Predictions of a model fitted to DFT for real and hypothetical materials.

When the single-layer WSSe (S side down)/Mg (0001) interface is calculated with ML-r2SCAN+rVV10, the unrelaxed work of separation W_sep is 0.53 J m-2.
When glassy Te0.46Ga0.2Se0.18Sb0.16 is calculated with ML-r2SCAN+D3 (remark: a learned potential made the glass), the formation energy per atom is -0.21 eV atom⁻¹.
When a neutral Li vacancy in Li3VTe4 (space group P-43m) (Li-rich) is calculated with ML-r2SCAN, the formation energy is 2.37 eV.
We ran ML-r2SCAN+rVV10 with HSE06 band edges on the Ni (001)/corundum-type Ga2O3 (11−20) interface and found that its ΦBn is 0.88 eV.
When glassy Ti0.53Zr0.3W0.17Ox is calculated with ML-r2SCAN+rVV10 (remark: a learned potential made the glass), the mass density is 5.00 g/cm3.
When SrSc2Sn2Se (space group #59) is calculated with ML-r2SCAN+rVV10, the Drude plasma frequency is 2.60 eV.
When SrIrF6 (space group #15) is calculated with ML-r2SCAN+rVV10 (remark: without LO-TO splitting), the highest Γ-point phonon frequency is 638 cm-1.
We ran ML-RPBE on the (10-10) surface of MgHf6N2 (space group P-3m1) and found that its RPBE ΔE_ads(*C) is 1.05 eV.
When TmMn2O5 (space group #55) is calculated with ML-r2SCAN, the average lattice thermal conductivity κL at room temperature without isotope scattering (Boltzmann transport equation, r2SCAN) is 9.3 W/(m K).
We ran an ML model of a dielectric-dependent hybrid + spin-orbit coupling on the junction between PbHf0.5Ge0.5O3 and NdScO3 (substrate: PbZrO3(001)) (remark: this method failed a lab check) and found that its barrier height for holes going from PbHf0.5Ge0.5O3 to NdScO3 is 0.69 eV.
We ran ML-r2SCAN on Ga2CdF (space group #98) and found that its predicted band-gap energy is 0.00 eV.
We ran ML-PBEsol on Y2SiN2 (space group #6) and found that its B0 is 135 GPa.
We ran ML-r2SCAN+U on LaCrF6 (space group Fm-3m) and found that its B0 is 85 GPa.
We ran ML-r2SCAN on glassy Si0.53Mg0.38Ta0.09Ox (remark: a learned potential made the glass) and found that its formation energy per atom is -2.92 eV atom⁻¹.
We ran ML-HSE06 on ZnCdO2 (100) (space group #225) (from the bulk band edges) and found that its VBM depth below vacuum is 5.55 eV.
We ran ML-RPBE on In3Ga4Te15 (30-1) (space group #12) and found that its RPBE ΔE_ads(*H) is 0.01 eV.
We ran ML-r2SCAN on Zr7MnCo12ZnInN6 (space group F-43m) and found that its predicted band-gap energy is 0.00 eV.
When Cr2Ge3O12 (space group C2/c) is calculated with ML-r2SCAN, the B0 is 80 GPa.
We ran ML-r2SCAN+rVV10 with HSE06 band edges on a SrAl4O7 (110)/NdN (100) junction (remark: 4f levels left out) and found that its barrier height for holes going from SrAl4O7 to NdN is -3.00 eV.
We ran ML-r2SCAN with HSE06 band edges on an Al substitutional on B in MgB4 (space group #62) (at the chemical potential limit most favorable to the defect) (remark: further charges may be stable) and found that its defect formation energy at mid-gap is 2.68 eV.
When melt-quenched amorphous Ca0.54Cu0.3Co0.16 is calculated with ML-r2SCAN (remark: a learned potential made the glass), the mass density is 3.14 g/cm3.
When AuAl2 deposited on CdZnTe2 (110) is calculated with ML-r2SCAN with HSE06 band edges (remark: this method failed a lab check), the ΦBn is 0.52 eV.
We ran ML-r2SCAN+rVV10 on glassy Al0.56Si0.37Zr0.07Ox (remark: a learned potential made the glass) and found that its mass density is 2.96 g/cm3.
When Ca migration by the vacancy mechanism in Ca2HfO4 (space group Pbam) (charge: 2, path: the easiest) is calculated with ML-r2SCAN on a learned potential's paths, the diffusion barrier is 0.75 eV.
We ran ML-r2SCAN on Sr8HfH14O17 (space group #173) (temperature: 300) and found that its average lattice thermal conductivity κL at room temperature without isotope scattering (Boltzmann transport equation, r2SCAN) is 1.19 W/(m K).
We ran ML-r2SCAN on crystalline VWC2 on amorphous ZrO2 (remark: a learned potential made the glass) and found that its unrelaxed work of separation is 1.43 J m-2.
When AuSn4 (010) on top of InP (110) is calculated with ML-r2SCAN+rVV10 (remark: this method failed a lab check), the work of separation is 0.77 J m-2.
When YMg4Rh (space group #51) is calculated with ML-r2SCAN, the Drude plasma frequency is 3.85 eV.
We ran ML-r2SCAN with HSE06 band edges on Ni3Si deposited on AlGaAs2 (001) (remark: this method failed a lab check) and found that its ΦBn is 0.94 eV.
When glassy Si0.9Sc0.1Ox is calculated with an ML model of a learned potential, the mass density is 2.27 g/cm3.
When LaScCr2Ge2O10 (space group #85) is calculated with ML-r2SCAN+U+rVV10, the modulus of elasticity in shear is 77 GPa.
When the crystalline NbZr–ZrO2 interface, with 2 O/nm² at the interface is calculated with ML-r2SCAN (remark: a learned potential made the glass), the unrelaxed work of separation is 3.82 J m-2.